Crystal; Symmetry; System; Functional; Result
Ca6CoSiN6; P63/m; at 300 K; ML-r2SCAN; isotopically pure lattice thermal conductivity 5.5 W/m-K
VBi2PWO11; I-4m2; temperature: 300; ML-r2SCAN; direction-averaged phonon thermal conductivity of the isotopically pure crystal at room temperature from the Boltzmann transport equation with r2SCAN 1.94 W/m-K
FeGeP3O11; R-3c; at T = 300 K; ML-r2SCAN+U; isotopically pure lattice thermal conductivity 4.7 W/m-K
SrNi2S4; P63mc; at 300 K; ML-r2SCAN+U; isotopically pure lattice thermal conductivity 2.42 W/m-K
indium ruthenium oxide (InRuO4); P21/c; at T = 300 K; ML-r2SCAN; isotopically pure lattice thermal conductivity 13.5 W/m-K
Ba2CaC6O6N6; R-3; temperature: 300; ML-r2SCAN; direction-averaged phonon thermal conductivity of the isotopically pure crystal at room temperature from the Boltzmann transport equation with r2SCAN 2.39 W/m-K
BeB2S4; I-4; temperature: 300; ML-r2SCAN; direction-averaged phonon thermal conductivity of the isotopically pure crystal at room temperature from the Boltzmann transport equation with r2SCAN 58 W/m-K
CeP16Os4PtRh; Pbca; temperature: 300; ML-r2SCAN; direction-averaged phonon thermal conductivity of the isotopically pure crystal at room temperature from the Boltzmann transport equation with r2SCAN 13.6 W/m-K